Estimates, from a fitted model

For each compound: ML-estimated work function [eV]; ML-estimated compression modulus [GPa]; ML-estimated characteristic Debye temperature [K]; ML-estimated highest zone-center phonon frequency [wavenumbers]
ZrS0.3Se1.7 5.31 37.1 220 299
Na12Ge7 2.84 25.8 270 254
Co2.7Ni0.3O4 5.62 214 510 668
FePdS<sub>2</sub> 5.22 80 280 390
Ce<sub>6</sub>GdGa<sub>2</sub> 2.85 35.7 160 171
La<sub>0.42</sub>Sr<sub>0.58</sub>Cd<sub>6</sub> 3.87 50 210 175
Tb<sub>0.8</sub>Sr<sub>0.2</sub>B<sub>6</sub> 3.45 167 690 1266
MnTe<sub>0.92</sub>S<sub>0.08</sub> 4.58 39.6 190 240
MnSbS<sub>3</sub> 5.04 35.9 240 333
Mn<sub>0.1</sub>Co<sub>0.9</sub>C<sub>0.96</sub> 4.92 238 580 908
CH<sub>6</sub>NSiBr<sub>3</sub> 4.80 9.5 180 2990
La2.73Sr0.27Mn2O7 3.68 142 420 631
Ag0.99Al0.01 4.37 105 220 185
Rb<sub>13</sub>Si<sub>4</sub> 1.75 7.8 100 201
Mn<sub>2</sub>Nb<sub>4</sub>As<sub>3</sub>P<sub>12</sub> 4.82 147 540 476
CaFe2Ge2 3.81 84 340 285
RuC 4.93 314 590 585
AlH<sub>9</sub>C<sub>3</sub> 4.87 8.4 330 3306
Ca<sub>3</sub>N 3.12 33.2 270 352
Zn0.49Fe0.51S 4.79 69 310 362
Cs<sub>2</sub>SeI<sub>6</sub> 5.05 12.3 100 188
Ag<sub>0.95</sub>Pd<sub>0.05</sub> 4.41 110 230 181
F 6.54 4.01 160 1108
PbBi<sub>1.3</sub>Sb<sub>0.7</sub>Te<sub>4</sub> (space group R-3m, no. 166) 5.10 39.7 160 143
GeAu 4.69 95 180 202
ZrS<sub>0.25</sub>Se<sub>1.75</sub> 5.31 37.3 220 297
Dy<sub>0.25</sub>La<sub>0.75</sub> 3.19 30.6 150 122